Surrogate-model predictions

formula; method; remark; work of separation [J/m²]
NbRu(110) (P4/mmm) grown on KBiS2(10-14) (R-3m); ML-predicted r²SCAN+rVV10; this method failed a lab check: work of separation; 2.5
BP(110) (F-43m) grown on MoO3(100) (Pnma); ML-predicted r²SCAN+rVV10; -; 1.2
I4/mmm Pt2Si(101) on Fmmm Cs2P3(001); ML-predicted r²SCAN+rVV10; this method failed a lab check: work of separation; 0.5
I-4 Ni3P(100) on Fm-3m CoSi2(110); ML-predicted r²SCAN+rVV10; -; 3.4
GeO2(01-11) (P3121) grown on BN(110) (F-43m); ML-predicted r²SCAN+rVV10; -; 1.5
YCu5(10-10) (P6/mmm) grown on TmTl(100) (Pm-3m); ML-predicted r²SCAN+rVV10; -; 2.9
Ce(001) on LaOBr(001) (matlockite structure); ML-predicted r²SCAN+rVV10; this method failed a lab check: a work of adhesion's change between two substrates; 0.7
Ni2Si(001) (Pnma) grown on Ta3N5(001) (Cmcm); ML-predicted r²SCAN+rVV10; this method failed a lab check: work of separation; 2.6